To the reader: each result here is what a machine-learned model estimates the named functional would give, not a calculation or measurement. Some random noise has been added.

For a single Ni interstitial at the buried interface of Ti2Ga3 (relaxed from COD 1522704)-covered Si(111) (remark: an idealized interface), the dopant segregation energy (best interface site relative to the semiconductor interior, negative if the interface is preferred) at the surrogate r2SCAN level of theory is -1.39 eV.
System: the Mo(110)/LaScO3(010) (orthorhombic perovskite structure) boundary decorated with N at 9.2 atoms per nm² (remark: this method failed a lab check: a work of adhesion's change between two substrates); functional: surrogate r2SCAN+rVV10; work of separation (relaxed separated slabs minus the joined interface, per unit area, with the impurity on its preferred side): 0.83 J/m².
The binding energy (drop in energy from two distant neutral defects to one neutral pair) that surrogate HSE06 assigns to fluorite CeO2 containing an empty Ce lattice site and the C-on-O substitution as nearest neighbours is about 3.49 eV.
Turning to the Mo(110)/pseudobrookite-type Ta3N5(110) interface after the addition of Cl at a coverage of 0.38 ML (remark: this method failed its lab check), the surrogate r2SCAN+rVV10 relaxed work of adhesion amounts to about 0.5 J/m².
When BaO-ended BaTiO3(001) (cubic perovskite structure) coated with TiN(001), with 10.1 H atoms per square nanometre at the boundary (remark: not checked against measurements) is treated with surrogate r2SCAN, the separation energy per unit area (after relaxation, impurity kept on the side that minimizes the energy) is 0.08 J/m2.
